Estimates, from a fitted model

# ML-estimated energy gap [electron volts]; ML-estimated Debye temperature θ_D [K]; ML-estimated relative permittivity
Ga₀.₉₅Al₀.₀₅As₀.₀₇₉Sb₀.₉₂₁ | 0.76 276 15.6
Nd₃K₃As₄S₁₆ | 2.37 223 11.7
OI₂ | 1.36 135 8.9
orthorhombic AlRbBr₄ (Pnma) | 5.74 122 4.98
Hf₃K₄Te₁₄ | 0.92 161 15.4
tetragonal Al₀.₃In₀.₇CuSe₂ (I4̄2d) | 1.33 233 10.8
NaAl₀.₂₇Te₁.₇₃O₆ | 2.73 425 10.9
Rb2PbBr3Cl3 | 2.35 128 9.1
AlAs₀.₄Sb₀.₆ | 1.65 327 11.3
Sn₂KP₃ | 1.35 257 13.2
Mo₄O₁₃Rb₂ | 3.19 250 12.7
Rb2In3PdI9Br6 | 1.97 101 6.9
ScSr₂SbS₆ | 1.58 283 24.5
RbZn₂B₀.₈Bi₀.₂Br₂O₃ | 5.17 195 5.5
V₂Ta₂MgO₁₁ | 2.69 429 16.8
TlLu₀.₄Tm₀.₆Se₂ | 1.41 178 23.9
Li₀.₂Ag₀.₈AlH₄ | 3.52 333 8.4
Al₀.₀₂Cd₀.₉Sb₀.₁Te₀.₉₈ | 1.26 159 12.6
orthorhombic TmLiGeO₄ (Pnma) | 5.58 453 9.3
Ba₀.₀₄Na₃Bi₀.₉₆O₄ | 2.60 355 10.6
BP0.95V0.05 | 1.79 911 9.9
PbAg₃NaSe₄ | 0.69 149 18.6
Bi₂LiI₇ | 1.66 112 15.3
Be0.93Zn0.07Se | 3.94 427 7.7